To the reader: each result here is what a machine-learned model estimates the named functional would give, not a calculation or measurement. Some random noise has been added.

Within the ML-predicted HSE06 approximation, the binding energy for a defect pair in rutile TiO2 with substitutional C on the Ti site next to the Ti vacancy (remark: all defects neutral) takes the value 0.2 eV.
For a system consisting of substitutional Ga on the Ge site and the Ag-on-Si substitution in adjacent positions in the SiGe, ordered as zinc blende (the real alloy is random) lattice, the ML-predicted HSE06 binding energy (drop in energy from two distant neutral defects to one neutral pair) is 0.68 eV.
Q: What is the ML-predicted HSE06 neutral complex binding energy for BN (F-43m) with one N atom in an interstitial position sitting right next to Zr at an interstitial site? A: 4.43 eV.
The predicted segregation energy (minimum dopant energy over interface sites minus its energy within the semiconductor) for substitutional As on the Si site at the junction of amorphous Mg0.8Al0.2O1.1 and Si(001) (remark: an idealized interface; a learned potential made the glass), using ML-predicted r2SCAN, is -0.5 eV.
The ML-predicted r2SCAN functional places the interface segregation energy (lowest-energy interface site minus semiconductor bulk site) for substitutional Ge on the Si site at the junction of Zn and Si(001) (remark: an idealized interface) at -0.3 eV.
According to ML-predicted HSE06, the total vacancy-dopant binding energy for a vacancy with one Te and one N on neighbouring lattice sites in Ge (remark: all defects neutral) equals about 4.3 eV.
